Properties predicted by machine learning for real and hypothetical materials.

ML-r²SCAN+rVV10 run on P63mc CdSe(10-10) on P21/m Zn3Mo2O9(101), fit 2 (remark: this method failed a lab check) finished: work per unit area to separate the interface into two free surfaces = 0.54 J/m2
ML-r²SCAN+rVV10 run on rhombohedral Ga2O3(01-12)/tetragonal Bi2O2Se(112) stack (remark: this method failed a lab check) finished: work per unit area to separate the interface into two free surfaces = 0.94 J/m2
ML-r²SCAN+rVV10 run on cubic ZnFe2O4(100)/rhombohedral InF3(01-12) stack, coincidence cell 2 (remark: this method failed a lab check) finished: work per unit area to separate the interface into two free surfaces = 1.98 J/m2
ML-r²SCAN+rVV10 run on tetragonal NbPd3(001)/cubic ErNiSb(110) stack (remark: this method failed a lab check) finished: work per unit area to separate the interface into two free surfaces = 3.16 J/m2
ML-r²SCAN+rVV10 run on orthorhombic Sr2In2O5(100)/cubic BN(110) stack (remark: this method failed a lab check) finished: work per unit area to separate the interface into two free surfaces = 1.83 J/m2
ML-r²SCAN+rVV10 run on Pm-3m ThTe(110) on P63/mmc BN(0001) (remark: this method failed a lab check) finished: work per unit area to separate the interface into two free surfaces = 0.36 J/m2
ML-r²SCAN+rVV10 run on tetragonal ZnSnSb2(110)/cubic InP(111)B stack (remark: this method failed a lab check) finished: work per unit area to separate the interface into two free surfaces = 1.16 J/m2
ML-r²SCAN+rVV10 run on cubic ScSe(100)/cubic C(100) stack (remark: this method failed a lab check) finished: work per unit area to separate the interface into two free surfaces = 3.03 J/m2